V (110) deposited on SrO (110) (rock salt structure) by ML-r²SCAN+rVV10 with HSE06 band edges → Schottky barrier Φ_n 0.50 eV
Ga (010) deposited on Zr-terminated CaZrO3 (010) (orthorhombic perovskite structure) by ML-r²SCAN+rVV10 with HSE06 band edges → Schottky barrier Φ_n 2.04 eV
CuZn (110) deposited on CaO (110) (rock salt structure) by ML-r²SCAN+rVV10 with HSE06 band edges → Schottky barrier Φ_n 2.11 eV
NiAl (110) deposited on CdF2 (110) (fluorite structure) by ML-r²SCAN+rVV10 with HSE06 band edges → Schottky barrier Φ_n 0.13 eV
Tl (0001) deposited on ZnF2 (110) (rutile structure) by ML-r²SCAN+rVV10 with HSE06 band edges → Schottky barrier Φ_n 0.62 eV
V (110) deposited on MgCO3 (10−14) (calcite structure) by ML-r²SCAN+rVV10 with HSE06 band edges → Schottky barrier Φ_n 2.18 eV
RuAl (110) deposited on ZrSiO4 (101) (zircon structure) by ML-r²SCAN+rVV10 with HSE06 band edges → Schottky barrier Φ_n 2.77 eV
Tl (0001) deposited on Ta3N5 (110) (pseudobrookite structure) by ML-r²SCAN+rVV10 with HSE06 band edges → Schottky barrier Φ_n 0.27 eV
Cu(001) on CeO2(110) (fluorite structure) by ML-r²SCAN+rVV10 with HSE06 band edges → Schottky barrier Φ_n 0.91 eV
Rh(111) on NaTaO3(010) (orthorhombic perovskite structure) by ML-r²SCAN+rVV10 with HSE06 band edges → Schottky barrier Φ_n 0.70 eV
Cu(111) on Bi2O3(010) (bismite structure) by ML-r²SCAN+rVV10 with HSE06 band edges → Schottky barrier Φ_n 1.25 eV
Cd (0001) deposited on NaTaO3 (010) (orthorhombic perovskite structure) by ML-r²SCAN+rVV10 with HSE06 band edges → Schottky barrier Φ_n 0.46 eV
RuAl (110) deposited on MgF2 (110) (rutile structure) by ML-r²SCAN+rVV10 with HSE06 band edges → Schottky barrier Φ_n 2.86 eV
Hf (0001) deposited on LiF (001) (rock salt structure) by ML-r²SCAN+rVV10 with HSE06 band edges → Schottky barrier Φ_n 4.86 eV
Cu(111) on Zr-ended SrZrO3(010) (orthorhombic perovskite structure) by ML-r²SCAN+rVV10 with HSE06 band edges → Schottky barrier Φ_n 2.06 eV
W(110) on Ti-ended PbTiO3(100) (tetragonal perovskite structure) by ML-r²SCAN+rVV10 with HSE06 band edges → Schottky barrier Φ_n 0.41 eV